Approximate values from a learned model for real and hypothetical materials.

* Zn(GaH4)2 in Pnnm: ML-r2SCAN + SOC spin splitting ΔCB 0.0 meV
* TlAg3Al4O12 in Im-3: ML-r2SCAN + SOC spin splitting ΔCB 0.0 meV
* Fr2PoBr2Cl4 in I4/mmm: ML-r2SCAN + SOC spin splitting ΔCB 0.0 meV
* Ti2TeO6 in C2: ML-r2SCAN + SOC spin splitting ΔCB 4.9 meV
* Be12CON6 in R-3: ML-r2SCAN + SOC spin splitting ΔCB 0.0 meV
* C4H8AgN3Au in P21/m: ML-r2SCAN + SOC spin splitting ΔCB 0.0 meV
* C11H17NO9Zn in P1: ML-r2SCAN + SOC spin splitting ΔCB 0.0 meV
* Si2O3Cl2 in C2: ML-r2SCAN + SOC spin splitting ΔCB 0.0 meV
* Te10H10N4O2 in P-1: ML-r2SCAN + SOC spin splitting ΔCB 0.0 meV
* CsLuW2O8 in P-3m1: ML-r2SCAN + SOC spin splitting ΔCB 0.0 meV
* SbAlO3 in C2/c: ML-r2SCAN + SOC spin splitting ΔCB 0.0 meV
* SrInIO6 in P-31c: ML-r2SCAN + SOC spin splitting ΔCB 0.0 meV
* Cs3LuSbAsO8 in Cm: ML-r2SCAN + SOC spin splitting ΔCB 0.0 meV
* Rb8ThMo6O24 in Cm: ML-r2SCAN + SOC spin splitting ΔCB 0.1 meV
* Mg3Be3Se4S2 in P2221: ML-r2SCAN + SOC spin splitting ΔCB 0.0 meV
* Sr3P6O6N8 in P1: ML-r2SCAN + SOC spin splitting ΔCB 0.0 meV
* Ca3Ti2ThN6 in C2/m: ML-r2SCAN + SOC spin splitting ΔCB 0.0 meV
* Na2LaBiS4 in P2/m: ML-r2SCAN + SOC spin splitting ΔCB 0.0 meV
* Be4Se3S in Pmn21: ML-r2SCAN + SOC spin splitting ΔCB 0.0 meV
* KRb8Cd8Ag7O16 in I4mm: ML-r2SCAN + SOC spin splitting ΔCB 0.0 meV
* P21H13N3O2 in P-1: ML-r2SCAN + SOC spin splitting ΔCB 0.0 meV
* GaSiGe3As7O26 in Pna21: ML-r2SCAN + SOC spin splitting ΔCB 0.0 meV
* CsSr2PaO5 in Immm: ML-r2SCAN + SOC spin splitting ΔCB 0.0 meV
* GeSi3C4 in P-4m2: ML-r2SCAN + SOC spin splitting ΔCB 0.0 meV
* Mg4In4Pb2I2O11 in Cmcm: ML-r2SCAN + SOC spin splitting ΔCB 0.0 meV
* RaYAgF6 in P-31c: ML-r2SCAN + SOC spin splitting ΔCB 0.0 meV
* Ca3Ce2ThP6 in C2/m: ML-r2SCAN + SOC spin splitting ΔCB 0.0 meV
* InSc2Sb3 in Cc: ML-r2SCAN + SOC spin splitting ΔCB 1.9 meV
* Rb3PO3Se in P21/m: ML-r2SCAN + SOC spin splitting ΔCB 0.0 meV
* Rb2TaNbB4O12 in Pmn21: ML-r2SCAN + SOC spin splitting ΔCB 3.3 meV
* LiBa2Zn2Sb3 in P63/mmc: ML-r2SCAN + SOC spin splitting ΔCB 0.0 meV
* RbNb3O6(SeO3)2 in Pbcm: ML-r2SCAN + SOC spin splitting ΔCB 0.0 meV